Surrogate-model predictions

Crystal	Theory	Remark	Work of separation W_sep [J/m²]
tetragonal WSi₂(001)/orthorhombic CaBr₂(110) stack	surrogate r²SCAN+rVV10	this method failed a lab check: work of separation	0.35
P42/mnm SnO2(101) on P42/m La2Pd2O5(110)	surrogate r²SCAN+rVV10	-	1.91